Machine-learning estimates, not calculations

ML-predicted r²SCAN+rVV10 gives F-43m CdTe(111)B on I4122 CdAs2(100) a work of separation per unit area of 0.8 J m-2.